1. largely disordered BaZr on a-HfO2: ML-r2SCAN (remark: a learned potential made the glass) unrelaxed work of separation 2.96 J m⁻²
2. AgSe2Y [No. 122], yttrium antisite on the selenium site (Y_Se): ML-r2SCAN with HSE06 band edges (remark: further charges may be stable) donor level (+/0) above E_v 1.60 eV
3. CdRh on a-HfO2, interfacial oxygen 7 nm⁻²: ML-r2SCAN (remark: a learned potential made the glass; this method failed a lab check) Φ_m,eff 5.36 eV
4. La3PdN [Pnma], (013) surface: ML-PBEsol E_surf 0.93 J m⁻²
5. LaPt2Pd5 [Immm]: ML-r2SCAN plasma frequency ω_p 3.85 eV
6. amorphous Ge0.88La0.12O0.87N0.71: ML-r2SCAN+rVV10 (remark: a learned potential made the glass) Young's modulus 97 GPa
7. CaCdPo2 [No. 62]: ML-HSE06+D3 estimated bandgap energy 1.08 eV
8. (0 0 1)-oriented Ca4Pb3S3Se4 surface [No. 11]: ML-r2SCAN+rVV10 E_surf 0.43 J m⁻²
9. AsMgPSn [No. 24], substitutional niobium on the tin site (Nb_Sn): ML-r2SCAN+rVV10 with HSE06 band edges (remark: further charges may be stable) donor level (+/0) above E_v 0.75 eV
10. Mg3Te [P4/nmm], (001) surface: ML-r2SCAN E_surf 0.18 J m⁻²
11. Ag2C4N4S4Zn [No. 15]: ML-r2SCAN isotropic average of the lattice thermal conductivity tensor at 300 K without isotopic disorder (phonon Boltzmann equation, r2SCAN meta-GGA) 0.56 W/mK
12. VTe2/monolayer arsenene: ML-r2SCAN+rVV10 with HSE06 band edges (remark: this method failed a lab check) electron Schottky barrier 1.19 eV